Estimated by a model fitted to DFT

{"formula": "Cmcm TaB(010) on P-6m2 NbN(10-10)", "xc": "estimated r²SCAN+rVV10", "interfacial work of separation [J/m²]": 4.1}
{"formula": "tetragonal TiAl(001) covered by hexagonal Hf(10-10)", "xc": "estimated r²SCAN+rVV10", "interfacial work of separation [J/m²]": 4}
{"formula": "cubic ThNiSn(110) covered by cubic MgPd(100)", "xc": "estimated r²SCAN+rVV10", "remark": "this method failed a lab check: work of separation", "interfacial work of separation [J/m²]": 3}
{"formula": "hexagonal Hf5Si3(0001) covered by tetragonal CuAu(110)", "xc": "estimated r²SCAN+rVV10", "interfacial work of separation [J/m²]": 3.9}
{"formula": "hexagonal NbAu2(10-11) covered by cubic Ni(110)", "xc": "estimated r²SCAN+rVV10", "interfacial work of separation [J/m²]": 3.8}
{"formula": "cubic V3Sb(100) covered by tetragonal Zr9S2(001)", "xc": "estimated r²SCAN+rVV10", "interfacial work of separation [J/m²]": 3.8}
{"formula": "orthorhombic PdSi(111) covered by orthorhombic RuB2(110)", "xc": "estimated r²SCAN+rVV10", "interfacial work of separation [J/m²]": 3.3}
{"formula": "monoclinic ZrO2(111) covered by orthorhombic TaIrTe4(001)", "xc": "estimated r²SCAN+rVV10", "remark": "this method failed a lab check: work of separation", "interfacial work of separation [J/m²]": 0.4}